Task: estimate the ML-r²SCAN result for LaTeO4 (001) in P2_1/c (from the bulk band edges).
Answer: IP 5.66 eV

Q: What does ML-r²SCAN give for Sr2HoNbO6 (11-1) in P2_1/c (from the bulk band edges) (remark: 4f levels left out)?
A: The IP is 5.84 eV.

Q: What does ML-r²SCAN give for AgRu(CrO4)2 (001) in C2/m (from the bulk band edges)?
A: The IP is 5.13 eV.

Q: What does ML-r²SCAN give for Fe2GeO5 (101) in Pnma (from the bulk band edges)?
A: The IP is 7.07 eV.

Q: What does ML-HSE give for Ba2ZnAsP (100) in Cmc2_1 (from the bulk band edges)?
A: The IP is 3.31 eV.

Task: estimate the ML-HSE result for a (10-1)-oriented surface of lithiotantite (LiTa3O8) (from the bulk band edges).
Answer: IP 9.91 eV

Task: estimate the ML-r²SCAN result for inverse spinel nickel gallate (101) in Imma (from the bulk band edges).
Answer: IP 4.72 eV

Task: estimate the ML-HSE result for BeCo2Se4 (111) in Fd-3m (from the bulk band edges).
Answer: IP 5.64 eV

Q: What does ML-r²SCAN give for Bi2GeO5 (010) in C2/c (from the bulk band edges)?
A: The IP is 6.24 eV.

Task: estimate the ML-r2SCAN+rVV10 result for CaSb2F12 (001) in P-1 (from the bulk band edges).
Answer: IP 11.08 eV

Q: What does ML-r²SCAN give for Sr2NdNbO6 (010) in P2_1/c (from the bulk band edges) (remark: 4f levels left out)?
A: The IP is 6.05 eV.

Task: estimate the ML-r2SCAN+rVV10 result for CdZn2Se3 (110) in Imm2 (from the bulk band edges).
Answer: IP 5.90 eV

Q: What does ML-r²SCAN give for C2H5LiO2 (001) in Pbca (from the bulk band edges)?
A: The IP is 6.01 eV.

Q: What does ML-HSE give for Ca2GaSbO6 (101) in I4/m (from the bulk band edges)?
A: The IP is 6.31 eV.

Task: estimate the ML-r²SCAN result for NbTaO5 (001) in P4/nmm (from the bulk band edges).
Answer: IP 8.64 eV

Task: estimate the ML-HSE result for RhGeTe (010) in P2_1/c (from the bulk band edges).
Answer: IP 5.34 eV

Q: What does ML-HSE give for the (111) surface of HgCd2TeSe2 in Cmc21 (from the bulk band edges)?
A: The IP is 5.88 eV.

Task: estimate the ML-HSE result for Sr2CrVO6 (111) in Fm-3m (from the bulk band edges).
Answer: IP 4.66 eV

Task: estimate the ML-HSE result for YAsO3S (001) in P-1 (from the bulk band edges).
Answer: IP 7.65 eV

Task: estimate the ML-r²SCAN result for K2Th2SnTe6 (10-1) in C2/m (from the bulk band edges).
Answer: IP 4.89 eV

Task: estimate the ML-HSE result for vacancy-ordered double perovskite cesium hafnium chloride (111) (from the bulk band edges).
Answer: IP 7.69 eV

Task: estimate the ML-HSE result for the (0001) surface of Sr2Zr7O16 in R-3 (from the bulk band edges).
Answer: IP 7.33 eV

Task: estimate the ML-HSE result for Ba2OS (010) in Pmn2_1 (from the bulk band edges).
Answer: IP 4.30 eV

Q: What does ML-HSE give for Zr3TiPtS8 (11-20) in P3m1 (from the bulk band edges)?
A: The IP is 5.76 eV.

Q: What does ML-HSE give for bismuth(III) sulfide (001) in P-1 (from the bulk band edges)?
A: The IP is 6.03 eV.

Q: What does ML-r²SCAN give for Cu5O4(AsO4)2 (001) in P-1 (from the bulk band edges)?
A: The IP is 7.04 eV.

Q: What does ML-HSE give for Sr4As2Te (102) in I-42d (from the bulk band edges)?
A: The IP is 3.83 eV.

Q: What does ML-r2SCAN+rVV10 give for Ba3TaP3O (110) in Pnma (from the bulk band edges)?
A: The IP is 3.69 eV.

Task: estimate the ML-HSE result for GaFeO3 (10-14) in R-3 (from the bulk band edges).
Answer: IP 8.28 eV

Task: estimate the ML-HSE result for TlMoO2F3 (001) in Imma (from the bulk band edges).
Answer: IP 8.17 eV

Task: estimate the ML-r2SCAN+U result for Ca6NbO8 (021) in Cmmm (from the bulk band edges).
Answer: IP 2.78 eV

Task: estimate the ML-r²SCAN result for BaAgSeH (001) in P4/nmm (from the bulk band edges).
Answer: IP 4.91 eV